Calculated results with some random noise added

Q: What does approximate HSE06 give for the Li$_\text{Ga}$-Zn$_\text{Ga}$ associate in monoclinic gallium oxide?
A: The (−1/0) level relative to the valence band maximum is 1.69 eV.

Task: estimate the approximate HSE06 result for C on O's site next to F on O's site in alpha-quartz SiO2 (space group P3221) (remark: C_O–F_O(-1) has rearranged away from the named sites).
Answer: binding energy (positive means attraction) for (C$_\text{O}$–F$_\text{O}$) (q = -1) formed from C$_\text{O}$ (q = 0) + F$_\text{O}$ (q = -1) 5.1 eV

Q: What does approximate HSE06 give for the Bi$_\text{Ge}$-V$_\text{Ge}$ associate in germanium?
A: The binding energy (positive means attraction) for (Bi$_\text{Ge}$–V$_\text{Ge}$) (q = -1) formed from Bi$_\text{Ge}$ (q = +1) + V$_\text{Ge}$ (q = -2) is 1.3 eV.

Task: estimate the approximate HSE06 result for Cd on In's site next to Mg on In's site in zinc-blende InP (space group F-43m) (remark: the host may rearrange around Cd_In–Mg_In(0)).
Answer: binding energy (positive means attraction) for (Cd$_\text{In}$–Mg$_\text{In}$) (q = 0) formed from Cd$_\text{In}$ (q = -1) + Mg$_\text{In}$ (q = -1) + 2 h⁺ -0.1 eV

Q: What does approximate HSE06 give for V$_\text{O}$ in sapphire (alumina)?
A: The (−2/0) level relative to the valence band maximum is 8.04 eV.

Q: What does approximate HSE06 give for W on Hf's site next to Y on Zr's site in HfZrO4 (space group Pc) (an ordered alloy) (remark: some electrons of W_Hf–Y_Zr(-4) may be the host's own)?
A: The (−4/−3) level relative to the valence band maximum is 5.48 eV.

Task: estimate the approximate HSE06 result for the Mg$_\text{B}$-O$_\text{N}$ associate in c-boron nitride.
Answer: binding energy (positive means attraction) for (Mg$_\text{B}$–O$_\text{N}$) (q = 0) formed from Mg$_\text{B}$ (q = -1) + O$_\text{N}$ (q = +1) 2.1 eV

Q: What does approximate r²SCAN give for Cu migration by the interstitial mechanism in LaAlO3 (space group R-3c) (rhombohedral, charge +2, unpaired electrons: 1)?
A: The energy barrier for three-dimensional migration is 1.87 eV.

Task: estimate the approximate HSE06 result for the Ga$_\text{Si}$-V$_\text{Si}$ associate in silicon.
Answer: binding energy (positive means attraction) for (Ga$_\text{Si}$–V$_\text{Si}$) (q = -1) formed from Ga$_\text{Si}$ (q = -1) + V$_\text{Si}$ (q = 0) 0.91 eV

Task: estimate the approximate HSE06 result for Al on Sn's site next to a vacancy of O in rutile SnO2 (space group P42/mnm).
Answer: binding energy (positive means attraction) for p-type limit, E$_F$ = E$_v$ 0.76 eV

Q: What does approximate HSE06 give for Fe$_\text{i}$ migration in silicon nitride (space group P6$_3$/m) (β-phase, charge state +1, unpaired electrons: 3)?
A: The ΔE$_m$ ([0 0 1] direction) is 0.46 eV.

Q: What does approximate HSE06 give for the Zn$_\text{Ga}$-V$_\text{Ga}$ associate in IGZO (space group P2/m) (ordered alloy phase) (remark: the host may rearrange around Zn_Ga–v_Ga(0); the host may rearrange around v_Ga(0); v_Ga can rearrange into a lower defect)?
A: The binding energy (positive means attraction) for neutral defects is 1.05 eV.

Q: What does approximate HSE06 give for the N$_\text{O}$-H$_\text{i}$ associate in bixbyite indium oxide (remark: N_O–H_i(+4) may not be converged)?
A: The binding energy (positive means attraction) for (N$_\text{O}$–H$_\text{i}$) (q = +4) formed from N$_\text{O}$ (q = +3) + H$_\text{i}$ (q = +1) is -0.58 eV.

Task: estimate the approximate HSE06 result for the La$_\text{Ca}$-Na$_\text{Ca}$ associate in calcium fluoride (space group Fm-3m) (remark: the host may rearrange around La_Ca–Na_Ca(-2); the host may rearrange around La_Ca(-1)).
Answer: binding energy (positive means attraction) for (La$_\text{Ca}$–Na$_\text{Ca}$) (q = -2) formed from La$_\text{Ca}$ (q = -1) + Na$_\text{Ca}$ (q = -1) -0.53 eV

Task: estimate the approximate HSE06 result for the Ga$_\text{Zr}$-Y$_\text{Zr}$ associate in monoclinic zirconia (space group P2$_1$/c) (remark: the host may rearrange around Ga_Zr–Y_Zr(0)).
Answer: binding energy (positive means attraction) for neutral defects 1.86 eV

Task: estimate the approximate HSE06 result for Au$_\text{i}$ migration in zinc telluride (charge state -1).
Answer: energy barrier for three-dimensional migration 0.26 eV

Task: estimate the approximate HSE06 result for As on C's site next to S on C's site in C (space group Fd-3m) (remark: As_C–S_C(+3) may not be converged).
Answer: binding energy (positive means attraction) for (As$_\text{C}$–S$_\text{C}$) (q = +3) formed from As$_\text{C}$ (q = +1) + S$_\text{C}$ (q = +2) -3.35 eV

Q: What does approximate HSE06 give for S on C's site next to Si on C's site in 4H-SiC (space group P63mc)?
A: The binding energy (positive means attraction) for (S$_\text{C}$–Si$_\text{C}$) (q = +1) formed from S$_\text{C}$ (q = +1) + Si$_\text{C}$ (q = 0) is -0.19 eV.

Task: estimate the approximate HSE06 result for the Ge$_\text{Y}$-O$_\text{i}$ associate in bixbyite yttrium oxide (remark: Ge_Y–O_i(-1) is lower with its parts further apart).
Answer: binding energy (positive means attraction) for (Ge$_\text{Y}$–O$_\text{i}$) (q = -1) formed from Ge$_\text{Y}$ (q = +1) + O$_\text{i}$ (q = -2) 0.27 eV

Task: estimate the approximate HSE06 result for Si$_\text{i}$ migration in hafnium oxide (space group Pca2$_1$) (polar orthorhombic, charge state 0).
Answer: ΔE$_m$ ([0 0 1] direction) 1.44 eV

Q: What does approximate HSE06 give for the Te$_\text{As}$-V$_\text{As}$ associate in aluminum arsenide (remark: Te_As–v_As can rearrange into a lower defect)?
A: The (0/+2) level relative to the valence band maximum is 1.03 eV.

Q: What does approximate r²SCAN give for migration of the Ti$_\text{Ta}$–V$_\text{Ta}$ pair in tantalum (space group Im-3m) (bcc)?
A: The energy barrier for three-dimensional migration is 0.86 eV.

Task: estimate the approximate HSE06 result for the B$_\text{Ga}$-F$_\text{N}$ associate in gallium nitride.
Answer: binding energy (positive means attraction) for (B$_\text{Ga}$–F$_\text{N}$) (q = 0) formed from B$_\text{Ga}$ (q = 0) + F$_\text{N}$ (q = 0) 1.3 eV

Task: estimate the approximate HSE06 result for Zn on Al's site next to a vacancy of Al in wurtzite AlN (space group P63mc) (remark: Zn_Al–v_Al can rearrange into a lower defect; v_Al can rearrange into a lower defect).
Answer: binding energy (positive means attraction) for (Zn$_\text{Al}$–V$_\text{Al}$) (q = 0) formed from Zn$_\text{Al}$ (q = -1) + V$_\text{Al}$ (q = +1) 0.61 eV

Q: What does approximate HSE06 give for the Be$_\text{Ga}$-O$_\text{As}$ associate in gallium arsenide (remark: the host may rearrange around Be_Ga–O_As(-2); the host may rearrange around O_As(-1))?
A: The binding energy (positive means attraction) for n-type limit, E$_F$ = E$_c$ is 0.1 eV.

Task: estimate the approximate r²SCAN result for Mo migration by the interstitial mechanism in CdTe (space group F-43m) (zinc-blende, charge +1, unpaired electrons: 5).
Answer: energy barrier for three-dimensional migration 0.32 eV

Task: estimate the approximate HSE06 result for Zr$_\text{La}$ in hexagonal lanthanum oxide.
Answer: (−1/+1) level relative to the valence band maximum 5.32 eV

Q: What does approximate r²SCAN give for Ta$_\text{i}$ migration in tin monoxide (space group P4/nmm) (tetragonal, charge state +3) (remark: r2SCAN's barrier changed by +0.70 eV from the smaller supercell to the larger, so it may not be converged in the cell's size)?
A: The migration energy in the (0 0 1) plane is 1.93 eV.